Calculated results with some random noise added

F on O's site next to Y on Hf's site in o-HfO2 in Pca21 was studied in approximate HSE06, where its binding energy (positive if they attract) (F_O(-1) + Y_Hf(-1) → F_O–Y_Hf(-2)) equals 0.39 eV.